Machine-learning estimates, not calculations

When the tetragonal CuMnAs (001)/face-centered cubic Al (111) interface is calculated with ML-predicted r2SCAN+rVV10, the work of separation per unit area is 3 J/m².
We ran ML-predicted r2SCAN+rVV10 on P21/c Ba2TiO4(10-1) on Pm-3m Sr3BiN(110) and found that its work of separation per unit area is 0.9 J/m².